{"formula": "LiEr(SO4)2", "sg": "P21/m", "xc": "ML-r2SCAN", "remark": "without LO-TO splitting", "highest phonon wavenumber at q = 0 (without LO–TO splitting) [cm-1]": 1284}
{"formula": "strontium gallate (SrGa2O4)", "sg": "Pc", "xc": "ML-r2SCAN", "remark": "without LO-TO splitting", "highest phonon wavenumber at q = 0 (without LO–TO splitting) [cm-1]": 781}